# Learned estimates of DFT results (not calculations)

| Crystal | Functional | Remark | Formation energy E_f [eV atom⁻¹] |
|---|---|---|---|
| amorphous gallium-arsenic-selenium (4 at.% Ga, 57 at.% As and 39 at.% Se) | ML-r2SCAN+D3 | a learned potential made the glass | -0.01 |
| amorphous Si40Mg36Al24 oxide | ML-r2SCAN | a learned potential made the glass | -2.97 |
| amorphous arsenic-antimony-selenium (6 at.% As, 10 at.% Sb and 84 at.% Se) | ML-r2SCAN+D3 | a learned potential made the glass | 0.03 |
| amorphous gallium-antimony-selenium-sulfur (10 at.% Ga, 23 at.% Sb, 14 at.% Se and 53 at.% S) | ML-r2SCAN+D3 | a learned potential made the glass | -0.24 |
| amorphous Al14.9Si14.1Sc8.2O62.8 | ML-r2SCAN | a learned potential made the glass | -3.16 |
| amorphous germanium-antimony-tellurium-sulfur (30 at.% Ge, 9 at.% Sb, 30 at.% Te and 31 at.% S) | ML-r2SCAN+D3 | a learned potential made the glass | -0.09 |
| amorphous Te29.7Ti3.7O66.7 | ML-r2SCAN | a learned potential made the glass | -1.56 |
| amorphous Si27.3Y7.3O65.5 | ML-r2SCAN | a learned potential made the glass | -3.09 |
| amorphous Mg20.3Al18.5Sc5.3O55.9 | ML-r2SCAN | a learned potential made the glass | -3.06 |
| amorphous Al12.7Ta11.7Si9O66.5 | ML-r2SCAN | a learned potential made the glass | -2.99 |
| amorphous germanium-selenium-sulfur (25 at.% Ge, 40 at.% Se and 35 at.% S) | ML-r2SCAN+D3 | a learned potential made the glass | -0.16 |
| amorphous Ga8As11Te71Se10 | ML-r2SCAN+D3 | a learned potential made the glass | 0.01 |